Estimated by a model fitted to DFT

| crystal | space group | system | functional | result |
|---|---|---|---|---|
| beta-Ga2O3 | C2/m | Ba on Ga's site next to F on O's site | ML-HSE | complex binding energy for (Ba_Ga–F_O)²⁺ from Ba_Ga⁺ + F_O⁺ (positive = bound) 0.42 eV |
| corundum (aluminium oxide) | - | Y substitutional on Al paired with an In substitutional on Al | ML-predicted HSE | complex binding energy for (In_Al–Y_Al)⁰ from In_Al⁰ + Y_Al⁰ (positive = bound) 0.05 eV |
| monoclinic HfO2 | P21/c | As on O's site next to Zr on Hf's site | surrogate HSE | complex binding energy for (As_O–Zr_Hf)³⁺ from As_O³⁺ + Zr_Hf⁰ (positive = bound) 0.15 eV |
| 3C-silicon carbide | No. 216 | Na at an interstitial site paired with a Bi substitutional on C | estimated HSE | complex binding energy for (Bi_C–Na_i)⁰ from Bi_C⁰ + Na_i⁺ + e⁻ (positive = bound) 0.39 eV |
| HZO (HfZrO4) | No. 7 | H at an interstitial site paired with C at an interstitial site, chemically ordered alloy | ML-estimated HSE | complex binding energy for Fermi level at the host's own trapped hole's level (positive = bound) -0.3 eV |
| diamond cubic Si | Fd-3m | Ag on Si's site next to interstitial Na | estimated HSE | complex binding energy for Fermi level in the middle of the gap (positive = bound) 0.57 eV |